Estimates, from a fitted model

For each compound: ML-estimated formation enthalpy [eV per atom]; ML-estimated volume per atom [Å³ per atom]; ML-estimated melting point T_m [K]; ML-estimated thermal conductivity [W/m·K]; ML-estimated Young's modulus [GPa]
FeAs$_{4}$: -0.18, 17.2, 1123, 5.6, 204
Na$_{2}$ZnH$_{4}$: -0.22, 13.1, 559, 2.46, 36.2
orthorhombic SbHO$_{2}$ (space group Pnma, No. 62): -1.23, 13.6, 673, 2.44, 39.4
hexagonal NbAl$_{0.7}$Cu$_{1.3}$ (space group P6$_{3}$/mmc, No. 194): -0.26, 14.5, 1540, 16.8, 210
NdIO (space group P4/nmm): -2.98, 25, 1690, 2.82, 55
NdRb$_{2}$LiCl$_{6}$: -2.44, 28, 951, 0.70, 27.5
CaSnF6: -3.30, 17.8, 1172, 4.03, 31.5
Al$_{6}$Ge$_{5}$: -0.06, 20, 852, 4.91, 100